These calculated values have been blurred a little, so none is exact

Within approximate HSE06, the tin–nitrogen complex (SnHf–NO) in monoclinic HfO2 in P21/c, monoclinic is found to have a (2+/+) level relative to the valence band maximum of 1.72 eV.
Within approximate HSE06, the strontium–fluorine complex (SrHf–FO) in monoclinic HfZrO4 in Pc, monoclinic (ordered mixed crystal) (remark: the host may rearrange around F_O–Sr_Hf(+2); the host may rearrange around F_O–Sr_Hf(+1)) is found to have a (2+/+) level relative to the valence band maximum of 0.54 eV.
The hydrogen–gallium complex (H(i)–Ga(As)) in zinc-blende GaAs was studied in approximate HSE06, where its (+/0) level relative to the valence band maximum equals 0.65 eV.
Ga(i) migration in wurtzite AlN (singly positive) was studied in approximate r2SCAN, where its 2D migration barrier in the (0 0 1) plane equals 0.57 eV.